Crystal & Symmetry & Theory & Static dielectric constant \\
\hline
Zn3Mo2O9 & No. 11 & ML-hybrid DFT (HSE06) & 8.2 \\
Be4CdPo5 & No. 82 & ML-DFT (r2SCAN) & 11.0 \\
RaSr2GaO4F & I4/mcm & ML-DFT (r2SCAN) & 14.4 \\
CaInO(AsO4) & P21/c & ML-r2SCAN and HSE06 & 10.1 \\